Estimated by a model fitted to DFT

estimated DFT-HSE06 run on magnesia, F atom occupying an O lattice site adjacent to O on the Mg site finished: binding energy of the complex for F_O[+1] + O_Mg[0] -> (F_O-O_Mg)[+1] (positive = bound) = 0.97 eV
ML-estimated DFT-HSE06 run on gallium(III) nitride, interstitial N adjacent to O at an interstitial site finished: binding energy of the complex for Nᵢ[+2] + Oᵢ[+1] -> (Nᵢ-Oᵢ)[+3] (positive = bound) = 1.38 eV
ML-DFT-HSE06 run on cubic boron monoarsenide, Ti atom occupying a B lattice site adjacent to Na at an interstitial site finished: binding energy of the complex for Ti_B[0] + Naᵢ[+1] -> (Ti_B-Naᵢ)[+1] (positive = bound) = 0.36 eV
surrogate DFT-HSE06 run on bixbyite scandium(III) oxide, Be atom occupying a Sc lattice site adjacent to a Be atom occupying a Sc lattice site finished: binding energy of the complex for neutral defects (positive = bound) = 1.32 eV